# Approximate values from a learned model for known or invented materials

According to ML-r2SCAN, a-Fe48Ti29B23 (at.%) (remark: a learned potential made the glass) has an E_form of -0.14 eV atom⁻¹.

At the ML-r2SCAN+rVV10 level, non-crystalline Al0.61Si0.39O0.99N0.47 (remark: a learned potential made the glass) shows an E_form of -2.45 eV atom⁻¹.

According to ML-r2SCAN+rVV10, amorphous Hf65Al35 oxynitride with 22% N (remark: a learned potential made the glass) has an E_form of -3.09 eV atom⁻¹.

According to ML-r2SCAN, a-Co78Ge6B16 (at.%) (remark: a learned potential made the glass) has an E_form of 0.05 eV atom⁻¹.

According to ML-r2SCAN, amorphous Co59Ni25P16 (remark: a learned potential made the glass) has an E_form of -0.08 eV atom⁻¹.

At the ML-r2SCAN+rVV10 level, amorphous Ti46Al30Te24 oxide (remark: a learned potential made the glass) shows an E_form of -2.72 eV atom⁻¹.

At the ML-r2SCAN+rVV10 level, non-crystalline Zr0.83La0.17O1.56N0.23 (remark: a learned potential made the glass) shows an E_form of -3.41 eV atom⁻¹.

At the ML-r2SCAN+rVV10 level, non-crystalline (ZrO2)0.83(La2O3)0.17 (remark: a learned potential made the glass) shows an E_form of -3.71 eV atom⁻¹.